Estimates for ideal, clean interfaces

TiN(001) in contact with Y2SiO5(001) / ML-r2SCAN+rVV10 (remark: this method failed a lab check: a work of adhesion's change between two substrates) / ideal work of separation (W_sep) 0.97 J m-2
Fm-3m SrF2(110) on F-43m AlAs(100) / ML-r2SCAN+rVV10 / separation work 0.8 J m-2
film of cubic Cu3Au(111) on trigonal MgO2H2(0001) / ML-r2SCAN+rVV10 (remark: this method failed a lab check: work of separation) / separation work 0.46 J m-2
film of hexagonal K3Sb(0001) on rhombohedral RbDyO2(0001) / ML-r2SCAN+rVV10 / separation work 0.58 J m-2
film of orthorhombic VB(111) on β-Mo2N(001) / ML-r2SCAN+rVV10 / separation work 4.28 J m-2
film of orthorhombic CaAg(001) on cubic VN(100) / ML-r2SCAN+rVV10 / separation work 1.43 J m-2
Ba(110) on MoO3(100) (molybdite structure) / ML-r2SCAN+rVV10 (remark: this method failed a lab check: a work of adhesion's change between two substrates) / ideal work of separation (W_sep) 3.84 J m-2
film of orthorhombic LaRh(010) on hexagonal TaB2(10-11) / ML-r2SCAN+rVV10 / separation work 2.43 J m-2
film of cubic NbO(100) on hexagonal KSnAs(10-10) / ML-r2SCAN+rVV10 (remark: this method failed a lab check: work of separation) / separation work 1.95 J m-2
film of rhombohedral CrI3(0001) on trigonal SrMg2Sb2(0001) / ML-r2SCAN+rVV10 / separation work 0.3 J m-2
film of hexagonal Hf(0001) on cubic LaTe(100) / ML-r2SCAN+rVV10 / separation work 1.78 J m-2
R-3m KSmS2(0001) on I4/m Ga2Te5(100) / ML-r2SCAN+rVV10 / separation work 0.31 J m-2
film of α-Pt2Si(100) on orthorhombic ZrGe2(001) / ML-r2SCAN+rVV10 / separation work 2.54 J m-2
film of tetragonal WSi2(001) on tetragonal Nb5Te4(100) / ML-r2SCAN+rVV10 / separation work 0.85 J m-2
film of trigonal Ti6O(10-10) on B2 ErMg(100) / ML-r2SCAN+rVV10 / separation work 2.78 J m-2
film of cubic Fe(111) on fcc Al(110) / ML-r2SCAN+rVV10 / separation work 4.07 J m-2
film of cubic ScPd3(100) on CrB-type NiB(111) / ML-r2SCAN+rVV10 / separation work 3.6 J m-2
P6/mmm VB2(10-11) on P-3m1 Sm2O2Se(01-11) / ML-r2SCAN+rVV10 (remark: this method failed a lab check: work of separation) / separation work 1.2 J m-2
film of orthorhombic Ir3Si4(100) on cubic LuS(100) / ML-r2SCAN+rVV10 / separation work 2.33 J m-2
film of tetragonal NbP(101) on orthorhombic CaTi2O4(010) / ML-r2SCAN+rVV10 / separation work 2.4 J m-2
film of bcc Na(110) on monoclinic LaNbO4(110) / ML-r2SCAN+rVV10 (remark: this method failed a lab check: work of separation) / separation work 0.7 J m-2
film of tetragonal ScVO4(100) on cubic GeTe(110) / ML-r2SCAN+rVV10 / separation work 0.47 J m-2
film of monoclinic Gd3BiO3(100) on cubic NaBr(100) / ML-r2SCAN+rVV10 / separation work 0.35 J m-2
film of hexagonal Hf5Si3(0001) on cubic ScPd3(100) / ML-r2SCAN+rVV10 / separation work 4.36 J m-2